Approximate values: calculated results with some random noise added.

Checked the approximate HSE06 (0/-) thermodynamic transition level below the conduction band edge for Li on Al's site next to O on N's site in wurtzite AlN (P63mc) and got about 4.42 eV.
The table lists the approximate HSE06 (2+/0) thermodynamic transition level below the conduction band edge for an oxygen divacancy in ZnO as about 0.67 eV.
Estimated (+/0) thermodynamic transition level below the conduction band edge for Y replacing Hf next to Si on the Hf site in HfSiO₄ (I4₁/amd, no. 141) (remark: the host may rearrange around Si_Hf–Y_Hf(+1)) (approximate HSE06): about 6.38 eV.
[approximate HSE06] The (+/0) thermodynamic transition level below the conduction band edge for Ca replacing Ga next to B replacing Ga in GaN is about 3.23 eV.
Based on approximate HSE06, the (3+/2+) thermodynamic transition level below the conduction band edge for a vacant Al site next to C replacing Al in α-Al₂O₃ is estimated at about 7.1 eV.
The short answer is that the approximate HSE06 (0/-) thermodynamic transition level below the conduction band edge for Ca replacing Y in C-type Y₂O₃ is about 5.23 eV.
